{"formula": "ScMoInO₆", "sg": "Pc, monoclinic", "xc": "ML-r2SCAN+rVV10", "predicted band gap [eV]": 2.27}
{"formula": "Rh₃Mg in contact with a-ZrO₂", "xc": "ML-r²SCAN", "remark": "a learned potential made the glass", "unrelaxed interfacial separation energy per unit area [J m-2]": 2.54}